Q: What does ML-r2SCAN give for BeNb on amorphous SiO2 (remark: a learned potential made the glass; this method failed a lab check)?
A: The effective work function of the metal on the dielectric is 3.94 eV.

Q: What does ML-r2SCAN+rVV10 give for PdAuIr4 (P2/m)?
A: The shear modulus is 120 GPa.

Q: What does ML-r2SCAN+rVV10 give for amorphous Ag13Hf60S27 (remark: a learned potential made the glass)?
A: The mass density (ρ) is 11.76 g/cm^3.

Q: What does ML-r2SCAN give for TaNi15Cu4 (P4/mmm)?
A: The predicted VBM–CBM gap is 0.00 eV.

Task: estimate the ML-r2SCAN result for YBiCu2O2S2 (P4mm) (remark: without LO-TO splitting).
Answer: maximum zone-center phonon frequency (no LO-TO splitting) 496 cm^-1

Task: estimate the ML-r2SCAN+rVV10 result for amorphous La57Hf43 oxynitride with 5% N (remark: a learned potential made the glass).
Answer: Young's modulus 99 GPa

Q: What does ML-RPBE give for the (100) surface plane of Sc2Pt2O7 (Fd-3m)?
A: The ΔE_N (RPBE) is 1.33 eV.

Task: estimate the ML-HSE06 result for Sc-site Zr in SrSc2O4 (Cmcm) (remark: further charges may be stable).
Answer: charge-state transition level (+1/0) referenced to the VBM 4.31 eV